{"formula": "amorphous As63La33Ti4 oxynitride with 12% N", "xc": "ML-r²SCAN", "remark": "a learned potential made the glass", "estimated energy gap including band tails [eV]": 2.96}
{"formula": "glassy La18.6Si9.3Zr5.2Sc4.1O62.9", "xc": "ML-HSE06", "remark": "a learned potential made the glass", "estimated energy gap including band tails [eV]": 5.35}
{"formula": "glassy germanium-sulfur (31 at.% Ge and 69 at.% S)", "xc": "ML-r²SCAN+D3", "remark": "a learned potential made the glass", "estimated E_gap (excl. tail states) [eV]": 2.39}
{"formula": "glassy Ti26.7Mg4.2Si3.8O65.3", "xc": "ML-r²SCAN", "remark": "a learned potential made the glass", "estimated energy gap including band tails [eV]": 2.83}
{"formula": "glassy Si27.3Ti8.2O51.6N12.9", "xc": "ML-r²SCAN", "remark": "a learned potential made the glass", "estimated energy gap including band tails [eV]": 2.17}
{"formula": "glassy Sr25.6Si19.3O36.3N18.7", "xc": "ML-HSE06", "remark": "a learned potential made the glass", "estimated energy gap including band tails [eV]": 3.34}
{"formula": "glassy Si20.6Al19.8O37.6N22.1", "xc": "ML-r²SCAN", "remark": "a learned potential made the glass", "estimated energy gap including band tails [eV]": 3.46}
{"formula": "glassy Si21Al10.3Sr5.5O63.1", "xc": "ML-HSE06", "remark": "a learned potential made the glass", "estimated energy gap including band tails [eV]": 5.59}